# ML estimates for possibly hypothetical materials

AgIr₆Co (P4/mmm, tetragonal) by ML-r²SCAN (remark: probably metallic, and in good metals electrons carry most of the heat) => minimum lattice thermal conductivity 0.97 W/(m K)
ZnAgSrGe₂ (I-4m2, tetragonal) by ML-r²SCAN (remark: probably metallic, and in good metals electrons carry most of the heat) => minimum lattice thermal conductivity 0.679 W/(m K)
Sr₂LiIO₆ (C2/m, monoclinic) by ML-r²SCAN => minimum lattice thermal conductivity 1.09 W/(m K)
Hf4Fe15Pd12Au3 (F-43m) by ML-r²SCAN (remark: probably metallic, and in good metals electrons carry most of the heat) => minimum lattice thermal conductivity 0.825 W/(m K)
SrBaPt2Al2 (P-3m1) by ML-r²SCAN (remark: probably metallic, and in good metals electrons carry most of the heat) => minimum lattice thermal conductivity 0.395 W/(m K)
CaBa₂B₆O₁₂ (R-3, rhombohedral) by ML-r2SCAN+rVV10 => minimum lattice thermal conductivity 1.08 W/(m K)
CuGa₂Li₂F₇ (C2/c, monoclinic) by ML-r²SCAN => minimum lattice thermal conductivity 0.773 W/(m K)
GaZnAu₆Ba₂ (R-3m, rhombohedral) by ML-r²SCAN (remark: probably metallic, and in good metals electrons carry most of the heat) => minimum lattice thermal conductivity 0.358 W/(m K)
Sn₂InNiLa (P4/nmm, tetragonal) by ML-r²SCAN (remark: probably metallic, and in good metals electrons carry most of the heat) => minimum lattice thermal conductivity 0.548 W/(m K)
AlNi₆Ge (Pmm2, orthorhombic) by ML-r²SCAN (remark: probably metallic, and in good metals electrons carry most of the heat) => minimum lattice thermal conductivity 1.36 W/(m K)
MgIn4GeTe8 (R3m) by ML-r2SCAN+rVV10 (remark: probably metallic, and in good metals electrons carry most of the heat) => minimum lattice thermal conductivity 0.336 W/(m K)
CuRu2Ir (P1) by ML-r²SCAN (remark: probably metallic, and in good metals electrons carry most of the heat) => minimum lattice thermal conductivity 1.20 W/(m K)
Zr6Os7Bi16 (Fm-3m) by ML-r²SCAN (remark: probably metallic, and in good metals electrons carry most of the heat) => minimum lattice thermal conductivity 0.462 W/(m K)
Bi₂Rh₃ (P-3m1, trigonal) by ML-r2SCAN+rVV10 (remark: probably metallic, and in good metals electrons carry most of the heat) => minimum lattice thermal conductivity 0.529 W/(m K)
Zn₂TiV₃Nb₆O₂₄ (P1, triclinic) by ML-r2SCAN+U => minimum lattice thermal conductivity 1.50 W/(m K)
InPd₄Ca₂Sb (P-3m1, trigonal) by ML-r²SCAN (remark: probably metallic, and in good metals electrons carry most of the heat) => minimum lattice thermal conductivity 0.589 W/(m K)
Zn₃SiNi₁₅P₂ (P-4m2, tetragonal) by ML-r²SCAN (remark: probably metallic, and in good metals electrons carry most of the heat) => minimum lattice thermal conductivity 1.41 W/(m K)
In₅N₄O (R-3m, rhombohedral) by ML-r²SCAN (remark: probably metallic, and in good metals electrons carry most of the heat) => minimum lattice thermal conductivity 1.25 W/(m K)
AlNi₂Ge₃Rh₂ (P222₁, orthorhombic) by ML-r²SCAN (remark: probably metallic, and in good metals electrons carry most of the heat) => minimum lattice thermal conductivity 1.11 W/(m K)
GaAuO3 (P21/m) by ML-r²SCAN => minimum lattice thermal conductivity 0.86 W/(m K)
SbV4Sn6 (I-42m) by ML-r²SCAN (remark: probably metallic, and in good metals electrons carry most of the heat) => minimum lattice thermal conductivity 0.730 W/(m K)
Ag₂CoLa₄ (C2/m, monoclinic) by ML-r²SCAN (remark: probably metallic, and in good metals electrons carry most of the heat) => minimum lattice thermal conductivity 0.313 W/(m K)
CrMo₃Zn₄ (P4/mmm, tetragonal) by ML-r²SCAN (remark: probably metallic, and in good metals electrons carry most of the heat) => minimum lattice thermal conductivity 1.05 W/(m K)
NdMn12 (I-4m2) by ML-r²SCAN (remark: probably metallic, and in good metals electrons carry most of the heat) => minimum lattice thermal conductivity 0.93 W/(m K)
Y₄Au₃ (I4/mmm, tetragonal) by ML-r²SCAN (remark: probably metallic, and in good metals electrons carry most of the heat) => minimum lattice thermal conductivity 0.482 W/(m K)
GeNiPt (C2/m, monoclinic) by ML-r²SCAN (remark: probably metallic, and in good metals electrons carry most of the heat) => minimum lattice thermal conductivity 0.822 W/(m K)
TaNi2B2 (I4/mmm) by ML-r²SCAN (remark: probably metallic, and in good metals electrons carry most of the heat) => minimum lattice thermal conductivity 1.86 W/(m K)
Rh₃Ag₂Li₃ (Pn-3m, cubic) by ML-r²SCAN (remark: probably metallic, and in good metals electrons carry most of the heat) => minimum lattice thermal conductivity 0.86 W/(m K)
PdCo₈Y₃ (R-3m, rhombohedral) by ML-r²SCAN (remark: probably metallic, and in good metals electrons carry most of the heat) => minimum lattice thermal conductivity 0.754 W/(m K)
Y3Ir4Cu2 (C2/m) by ML-r²SCAN (remark: probably metallic, and in good metals electrons carry most of the heat) => minimum lattice thermal conductivity 0.657 W/(m K)
Ag5(AsO4)Te (P4/nmm) by ML-r²SCAN => minimum lattice thermal conductivity 0.566 W/(m K)
MgCdSn2As4 (I-4) by ML-r2SCAN+rVV10 => minimum lattice thermal conductivity 0.522 W/(m K)